# Properties predicted by machine learning for possibly hypothetical materials (not first-principles results)

Compound	Space group	Theory	Reflectance below the gap
K5SbO5	C2/c	ML-HSE06 hybrid DFT	0.057
K4RaU3O12	R-3m	ML-HSE06 hybrid DFT	0.10
YMg2Ta2Pb2O12	P-1	ML-r2SCAN+U and HSE06	0.15
Na2UO2Se2	C2/c	ML-r2SCAN+U and HSE06	0.15
double perovskite CoMnLu2O6	-	ML-HSE06 hybrid DFT	0.16
molybdomenite (lead(II) selenite)	-	ML-r2SCAN meta-GGA	0.13
SrCrO3	P63mc	ML-HSE06 hybrid DFT	0.16
NaLi3Ge4Sb4O20	Pmma	ML-HSE06 hybrid DFT	0.08
Sr2TbTaO6	Fm-3m	ML-r2SCAN meta-GGA	0.11
Mg2CdSb2	P3m1	ML-r2SCAN meta-GGA	0.34
Mg2HgZnTe4	I-42m	ML-r2SCAN meta-GGA	0.20
SeAs	P-62m	ML-r2SCAN and r2SCAN+rVV10	0.26
Zn3Se2Te	Cc	ML-HSE06 hybrid DFT	0.19
Ac2NiMnO6	R-3	ML-HSE06 hybrid DFT	0.17
TcSn2TaO8	Cmmm	ML-HSE06 hybrid DFT	0.14
LuAG (lutetium aluminum garnet)	-	ML-r2SCAN meta-GGA	0.09
double perovskite Dy2NiMnO6	-	ML-HSE06 hybrid DFT	0.16
NaCa2Ag3S3O5	R3	ML-r2SCAN meta-GGA	0.13
GePd3AuF14	Pc	ML-r2SCAN+U and HSE06	0.08
Sc4SiS8	F-43m	ML-HSE06 hybrid DFT	0.18
La2NiZrO6	R-3	ML-HSE06 hybrid DFT	0.13
BaCa2Ge3O9	P-1	ML-HSE06 hybrid DFT	0.07
ErAsO4	P2/c	ML-r2SCAN meta-GGA	0.11
manganese(II) metaphosphate	P2_1	ML-HSE06 hybrid DFT	0.051
SnGe2Si	I-42d	ML-r2SCAN meta-GGA	0.37
K4Ru2OBr10	I4/mmm	ML-HSE06 hybrid DFT	0.15
Mn3WO8	P1	ML-HSE06 hybrid DFT	0.19
Ba2SiTe2S2	P21/m	ML-r2SCAN and r2SCAN+rVV10	0.16
Na6Mn6Cu3SbSe12	Pnma	ML-r2SCAN and r2SCAN+rVV10	0.20
K3Tl(TeO3)2	P-3	ML-HSE06 hybrid DFT	0.08
Cs2Tl2VGeBr10	I4mm	ML-HSE06 hybrid DFT	0.10
Ra2TaAsO7	P-42_1m	ML-r2SCAN meta-GGA	0.10